Machine-learning estimates, not calculations

{"compound": "cubic Cs2TeBr6(100)/cubic MgS(100) junction", "method": "estimated r2SCAN+rVV10", "work of separation [J/m²]": 0.15}
{"compound": "cubic K2Se(111)/orthorhombic KO(111) junction", "method": "estimated r2SCAN+rVV10", "work of separation [J/m²]": 0.39}
{"compound": "monoclinic NbSb2(20-1)/δ-Ni2Si(100) junction", "method": "estimated r2SCAN+rVV10", "work of separation [J/m²]": 2.58}
{"compound": "bcc Nb(111)/monoclinic InNbO4(010) junction", "method": "estimated r2SCAN+rVV10", "remark": "this method failed a lab check: work of separation", "work of separation [J/m²]": 2.7}
{"compound": "Al-terminated Nb2AlC(0001) (211 MAX type) covered by V(110)", "method": "estimated r2SCAN+rVV10", "remark": "this method has passed no lab check, and failed one on pairs that react", "work of separation [J/m²]": 4.16}
{"compound": "P63mc ZnO(10-10) on R-3c TeO3(01-12)", "method": "estimated r2SCAN+rVV10", "work of separation [J/m²]": 1.65}
{"compound": "tetragonal AgInSe2(101)/tetragonal ZnF2(110) junction", "method": "estimated r2SCAN+rVV10", "work of separation [J/m²]": 0.66}
{"compound": "hexagonal Be(10-10)/tetragonal NbTe4(100) junction", "method": "estimated r2SCAN+rVV10", "work of separation [J/m²]": 1}
{"compound": "P63/mmc C(0001) on Pm-3m NbO(110)", "method": "estimated r2SCAN+rVV10", "work of separation [J/m²]": 0.53}
{"compound": "P-3m1 Ag2F(10-10) on Pm-3m MgAu(110)", "method": "estimated r2SCAN+rVV10", "work of separation [J/m²]": 2.24}
{"compound": "I4/m Ti5Se4(100) on P6/mmm Li3N(10-10)", "method": "estimated r2SCAN+rVV10", "remark": "this method failed a lab check: work of separation", "work of separation [J/m²]": 0.96}
{"compound": "cubic Ni3Ge(111)/cubic YPd3(111) junction", "method": "estimated r2SCAN+rVV10", "work of separation [J/m²]": 3.24}
{"compound": "hexagonal Ti(0001)/tetragonal Ta5Si3(101) junction", "method": "estimated r2SCAN+rVV10", "work of separation [J/m²]": 4.81}
{"compound": "hexagonal WB2(0001)/perovskite SrBiO3(011) junction", "method": "estimated r2SCAN+rVV10", "remark": "this method failed a lab check: work of separation", "work of separation [J/m²]": 3.17}
{"compound": "B2 ErMg(111)/orthorhombic CaAg(010) junction", "method": "estimated r2SCAN+rVV10", "work of separation [J/m²]": 1.53}
{"compound": "tetragonal TiAl(101)/hexagonal WC(10-10) junction", "method": "estimated r2SCAN+rVV10", "work of separation [J/m²]": 4.68}
{"compound": "cubic NbC(100)/cubic CsPbF3(110) junction", "method": "estimated r2SCAN+rVV10", "remark": "this method failed a lab check: work of separation", "work of separation [J/m²]": 0.75}
{"compound": "Pm-3m MgPd(110) on P-421c Pd4Se(001)", "method": "estimated r2SCAN+rVV10", "work of separation [J/m²]": 3.06}
{"compound": "cubic V3Sb(100)/cubic CaO(100) junction", "method": "estimated r2SCAN+rVV10", "remark": "this method failed a lab check: work of separation", "work of separation [J/m²]": 1.77}
{"compound": "cubic Mo3Si(100)/trigonal CaZn2P2(0001) junction", "method": "estimated r2SCAN+rVV10", "remark": "this method failed a lab check: work of separation", "work of separation [J/m²]": 2.55}
{"compound": "Fm-3m LaS(100) on P63/mmc Al5C3N(0001)", "method": "estimated r2SCAN+rVV10", "remark": "this method failed a lab check: work of separation", "work of separation [J/m²]": 0.83}
{"compound": "cubic SrZrO3(110)/α-Nd2S3(101) junction", "method": "estimated r2SCAN+rVV10", "work of separation [J/m²]": 0.9}
{"compound": "δ-Ni2Si(101)/hexagonal Co(0001) junction", "method": "estimated r2SCAN+rVV10", "work of separation [J/m²]": 4.27}
{"compound": "cubic FeSi(110)/chalcopyrite AgAlTe2(101) junction", "method": "estimated r2SCAN+rVV10", "work of separation [J/m²]": 1.42}